ML-r2SCAN predicts that Cr2MoWO9 (space group P-1) has a VB1–VB2 splitting in the spin channel of the VBM of 0.049 eV.
ML-r2SCAN gives FeSi3N5 (space group P212121) a VB1–VB2 splitting in the spin channel of the VBM of 0.004 eV.
ML-r²SCAN+rVV10 predicts that C14H9F3V3 (space group P-1) has a VB1–VB2 splitting in the spin channel of the VBM of 0.043 eV.
ML-r2SCAN gives Ca2CoTeO6 (space group P1) a VB1–VB2 splitting in the spin channel of the VBM of 0.127 eV.
ML-r²SCAN+U predicts that V3(O2)F13 (space group P-1) has a VB1–VB2 splitting in the spin channel of the VBM of 0.023 eV.
ML-r²SCAN+U+rVV10 predicts that Cu(NH3)2C2O4 (space group C2/c) has a VB1–VB2 splitting in the spin channel of the VBM of 0.018 eV.
ML-r²SCAN+U gives CaNiH3BAs2O10 (space group C2/c) a VB1–VB2 splitting in the spin channel of the VBM of 0.009 eV.
ML-r²SCAN+U predicts that NdMn3Ni4O12 (space group R-3) has a VB1–VB2 splitting in the spin channel of the VBM of 0.001 eV.